Surrogate-model predictions

compound  symmetry  system  functional  remark  result
4H-SiC  -  F on C's site next to interstitial Na  ML-HSE06  shallow levels aren't counted  +2/+1 thermodynamic level (from VBM) 2.04 eV
α-quartz SiO2  -  Te on O's site next to Zr on Si's site  ML-HSE06  shallow levels aren't counted  +1/0 charge-state transition energy above the VBM 2.53 eV
monoclinic HfO2  P21/c  Sr at a Hf site next to interstitial Co  surrogate HSE06  shallow levels aren't counted  ε(-1/-2) above the valence band maximum 4.52 eV
wurtzite GaN  P63mc  nearest-neighbour pair of the Ag_Ga substitutional defect and a single Mn atom replacing Ga  ML-predicted HSE06  shallow levels aren't counted  -1/-2 thermodynamic level (from VBM) 1.93 eV